{"formula": "tetragonal Co5Ga8In6Ca2Li3", "sg": "P4/mmm", "xc": "ML-DFT (r2SCAN)", "density [g/cm³]": 6.5}